Crystal & Method & Remark & Work of separation [J/m^2] \\
\hline
CuZn(110)/OsB$_2$(110) interface & ML-r2SCAN+rVV10 & this method failed a lab check & 3.12 \\
Tl(0001) on YB6(111) (calcium hexaboride structure) & ML-r2SCAN+rVV10 & this method failed a lab check & 0.83 \\
AgMg(110)/polar orthorhombic hafnia-structured ZrO$_2$(110) interface & ML-r2SCAN+rVV10 & this method failed a lab check & 1.45 \\
Ag(111) on TiSi-ended Ti5Si3(10−11) (Mn5Si3 structure) & ML-r2SCAN+rVV10 & this method failed a lab check & 2.29 \\